Estimated by a model fitted to DFT

With surrogate r²SCAN+rVV10, we obtain for trigonal SrMg2Sb2(0001) with a rhombohedral BaSnF6(11-20) overlayer an ideal work of separation of 0.61 J m-2.
With surrogate r²SCAN+rVV10, we obtain for delafossite PtCoO<sub>2</sub>(01-12) grown on cubic CoAl(111) an ideal work of separation of 2.97 J m-2.
With surrogate r²SCAN+rVV10, we obtain for tetragonal SnO<sub>2</sub>(100) grown on cubic SiGe(110) an ideal work of separation of 2.39 J m-2.
Calculations on P63/mmc Tc(0001) on P42/mnm MoO2(101) with surrogate r²SCAN+rVV10 yield an ideal work of separation of 3.11 J m-2.